1. Rh3Mo on an a-ZrO2 substrate, with 2 interfacial O atoms per nm²: ML-r²SCAN (remark: a learned potential made the glass) unrelaxed W_sep 2.52 J m⁻²
2. (01-12) Sr3Y2Te6 surface (R-3c, #167): ML-r²SCAN VBM depth below vacuum 4.78 eV
3. BaMg3HfN4 (Cm, #8), V_{Ba}, in the growth environment that most promotes this defect: ML-r2SCAN with HSE06 band edges (remark: further charges may be stable) defect formation energy E^f for a mid-gap Fermi level 2.80 eV
4. (0001) Ba2H3Br surface (P-3m1, #164): ML-r²SCAN specific surface energy 0.38 J m⁻²
5. Al6Zn4Si3Ni8Pd16 (P-1, #2): ML-r²SCAN estimated energy band gap 0.00 eV
6. LiCeB12 (P4mm, #99): ML-r2SCAN, from the Fermi surface mean intraband plasma frequency 1.87 eV
7. Lu3AuO6 (P-1, #2), gold vacancy migration, ion charge: 2, path: the easiest: ML-HSE06 on a learned potential's paths activation barrier for hopping 2.09 eV
8. junction between In0.4375Al0.4375Ga0.125Sb and In0.625Al0.375As0.5625Sb0.4375, pseudomorphic on GaSb(001): ML-HSE06 + SOC (remark: this method failed a lab check) CBO (second layer relative to the first layer) -0.58 eV
9. cobalt-tantalum-boron glass (65 at.% Co, 17 at.% Ta and 18 at.% B): ML-r²SCAN (remark: a learned potential made the glass) mass density ρm 10.80 g/cm^3
10. (001) Cu3AlGeS5 surface (P2_1, #4): ML-r²SCAN specific surface energy 0.40 J m⁻²
11. Sr7MgBi16O32 (Pm, #6), S_{Bi}: ML-r2SCAN with HSE06 band edges (remark: further charges may be stable) (+1/0) defect level above the top of the valence band 2.12 eV
12. ZnVSbSe6 (P4_2nm, #102): ML-HSE06 estimated energy band gap 0.17 eV
13. P4/mmm NbIr(101)/4H SiC(11-20) junction: ML-r2SCAN+rVV10 (remark: this method failed a lab check) W_sep 3.99 J m⁻²
14. BN (P6_3mc, #186), P_{N}, in the growth environment that most promotes this defect: ML-r2SCAN with HSE06 band edges (remark: further charges may be stable) defect formation energy E^f for a mid-gap Fermi level 5.83 eV
15. CrGa4Fe8TePd14 (Pmm2, #25): ML-r²SCAN enthalpy of formation -0.27 eV per atom
16. Na2Ca3Cl8 (C2/m, #12): ML-r2SCAN+rVV10 valence-band hole effective mass 5.1 mₑ